Rough figures, taken from calculations and perturbed at random

approximate HSE06 gives Y on Al's site next to Y on Al's site in alpha-Al2O3 [R-3c] an acceptor level (0/-1) above Ev of 7.9 eV. approximate HSE06 predicts that the S-Sr pair (SO–SrHf) in monoclinic hafnium oxide [P21/c] has a transition level (0/-2) above Ev of 2.8 eV. approximate HSE06 predicts that B on Ga's site next to Mg on Ga's site in wurtzite GaN [P63mc] has an acceptor level (0/-1) above Ev of 0.46 eV. approximate HSE06 gives As on Si's site next to Sc on Si's site in 4H-SiC [P63mc] a donor level (+1/0) above Ev of -0.13 eV.